| formula | symmetry | theory | average electron effective mass [m0] |
|---|---|---|---|
| RbPaI6 | P-31m, No. 162 | ML-r2SCAN+rVV10 | 19.0 |